Ba5Mg4Ni (P4/mmm) by ML-r²SCAN → interband ε2 (2 eV) 12
F32Ge7Zr (I-43m) by ML-r²SCAN shifted to the HSE06 gap → efficiency of an ideal solar cell 0.5 μm thick by direct absorption 0 %